| formula | functional | remark | ε(0) |
|---|---|---|---|
| amorphous As0.14Te0.06Se0.46S0.34 | ML-r²SCAN | a learned potential made the glass | 9 |
| amorphous Ga38Al34Ca28 oxynitride with 17% N | ML-r²SCAN | a learned potential made the glass | 11 |
| amorphous As0.1Sb0.26P0.07Se0.57 | ML-r²SCAN | a learned potential made the glass | 21 |
| amorphous Ge37Ga12Sb7Te44 | ML-r²SCAN | a learned potential made the glass | 26 |
| amorphous In58Zn32Sn10 oxide | ML-r²SCAN | a learned potential made the glass | 15 |
| amorphous Hf32Al26Si22Y20 oxide | ML-r²SCAN | a learned potential made the glass | 12 |
| amorphous Hf82Cu18 oxynitride with 50% N | ML-r²SCAN | a learned potential made the glass | 24 |
| amorphous Ge0.19P0.37Se0.44 | ML-r²SCAN | a learned potential made the glass | 10 |
| amorphous Si75Na13B12 oxide | ML-r²SCAN | a learned potential made the glass | 4.4 |
| amorphous aluminum magnesium oxynitride (Mg/(Al+Mg) = 0.05, N/(N+O) = 0.13) | ML-r²SCAN | a learned potential made the glass | 9 |
| amorphous Mg19As5Sb9Nb67 | ML-r²SCAN | a learned potential made the glass | 18 |
| amorphous Zr45Mo31La21Si3 oxide | ML-r²SCAN | a learned potential made the glass | 19 |